Output of a DFT surrogate for possibly hypothetical materials (not calculations)

| formula | method | remark | Vt shift [V] |
|---|---|---|---|
| amorphous SiO2/HfO2 interface modified by an oxide layer of 75 at.% Ca and 25 at.% Ti on a cation basis | ML-DFT (r2SCAN) | a learned potential made the glass; this method failed a lab check; the HfO2 is largely crystalline | -0.660 |
| amorphous SiO2/HfO2 with an oxide layer of 75% Sm and 25% Nb | ML-DFT (r2SCAN) | a learned potential made the glass; this method failed a lab check; the HfO2 is largely crystalline | -0.357 |
| amorphous SiO2/HfO2 with an oxide layer of 75% Eu and 25% Ca | ML-DFT (r2SCAN) | a learned potential made the glass; this method failed a lab check; the HfO2 is largely crystalline | -0.537 |
| amorphous SiO2/HfO2 with an oxide layer of 75% Ti and 25% Dy | ML-DFT (r2SCAN) | a learned potential made the glass; this method failed a lab check; the HfO2 is largely crystalline | -0.125 |
| amorphous SiO2/HfO2 interface modified by an oxide layer of 50 at.% Ce and 50 at.% Ta on a cation basis | ML-DFT (r2SCAN) | a learned potential made the glass; this method failed a lab check; the HfO2 is largely crystalline | -0.438 |
| amorphous SiO2/HfO2 interface modified by an oxide layer of 75 at.% Ho and 25 at.% U on a cation basis | ML-DFT (r2SCAN) | a learned potential made the glass; this method failed a lab check; the HfO2 is largely crystalline | -0.231 |
| amorphous SiO2/HfO2 interface modified by an oxide layer of 75 at.% Sc and 25 at.% W on a cation basis | ML-DFT (r2SCAN) | a learned potential made the glass; this method failed a lab check; the HfO2 is largely crystalline | -0.123 |
| amorphous SiO2–HfO2 dielectric stack whose Sr–Sn–O interlayer contains 3.6×10¹⁴ cations per square centimetre (50% Sr and 50% Sn) | ML-DFT (r2SCAN) | a learned potential made the glass; this method failed a lab check; the HfO2 is largely crystalline | -0.636 |
| amorphous SiO2/HfO2 interface modified by an oxide layer of 75 at.% Y and 25 at.% P on a cation basis | ML-DFT (r2SCAN) | a learned potential made the glass; this method failed a lab check; the HfO2 is largely crystalline | -0.345 |
| amorphous SiO2/HfO2 with an oxide layer of 50% Be and 50% Nb, at 10.9×10¹⁴ cations/cm² | ML-DFT (r2SCAN) | a learned potential made the glass; this method failed a lab check; the HfO2 is largely crystalline | -0.029 |
| amorphous SiO2/HfO2 interface modified by an oxide layer of 75 at.% Cs and 25 at.% Ta on a cation basis | ML-DFT (r2SCAN) | a learned potential made the glass; this method failed a lab check; the HfO2 is largely crystalline | -1.679 |
| amorphous SiO2/HfO2 interface modified by an oxide layer of 75 at.% Be and 25 at.% W on a cation basis | ML-DFT (r2SCAN) | a learned potential made the glass; this method failed a lab check; the HfO2 is largely crystalline | 0.095 |